CeRb₄O₄(001) slab (P1̄)
functional: ML-r2SCAN+rVV10
ionization energy: 1.98 eV

Cs₃Rb₃CoH₁₄Ir (P1̄)
functional: ML-r²SCAN
bulk modulus: 15.2 GPa